Surrogate-model predictions

estimated HSE06 run on zinc-blende GaAs, Na_Ga-Na_i complex finished: binding energy (positive if they attract) (Fermi level at the conduction band's bottom) = 0.9 eV
ML-HSE06 run on β-Ga2O3, nearest-neighbor pair of a Fe_i interstitial and an In atom occupying a Ga site finished: complex binding energy with E_F at mid-gap = -0.04 eV
surrogate HSE06 run on alpha-quartz GeO2 [P3121], complex of Ga occupying one O site and substitutional P on the Ge site at nearest-neighbour separation finished: binding energy for Ga_O(+3) + P_Ge(+1) → Ga_O–P_Ge(+4) = -0.78 eV
estimated r2SCAN run on Sc2O3, substitutional Na on the Sc sublattice diffusing with a Sc vacancy carrying total charge -5, bixbyite finished: migration barrier = 2.33 eV